CaPtSi3(1 1 0) (#107)
functional: ML-RPBE
oxygen adsorption energy calculated with the RPBE functional: -1.45 eV

VFe3Al2 (Cmmm), (010) surface
functional: ML-r²SCAN
energy of hydrogen adsorption with the regularized-restored SCAN (r²SCAN) functional: -0.72 eV

KEuCr2O8(1 0 0) (#12)
functional: an ML model of the study of adsorption in HSE06+D4 (starting from r2SCAN's structures)
adsorption energy E_ads of OH calculated using HSE06 with the D4 dispersion correction: 2.15 eV

Sr3ZnOs2O9(01-12) (#164)
functional: an ML model of the study of adsorption in HSE06 (starting from r2SCAN's structures)
HSE06 adsorption energy of O: 1.29 eV

Th4O7 (Fd-3m), (331) surface
functional: ML-RPBE
oxygen adsorption energy calculated with the RPBE functional: -2.46 eV

InBO3 (C2), (10-1) surface
functional: an ML model of the study of adsorption in HSE06+D4 (starting from r2SCAN's structures)
adsorption energy E_ads of OH calculated using HSE06 with the D4 dispersion correction: 1.91 eV

ErCuPb (P63mc), (10-10) surface
functional: ML-RPBE
carbon adsorption energy calculated with the RPBE functional: 2.43 eV

CIr(1 1 0) (#216)
functional: an ML model of the study of adsorption in HSE06+D4 (starting from r2SCAN's structures)
ΔE_ads of F (HSE06-D4): -0.62 eV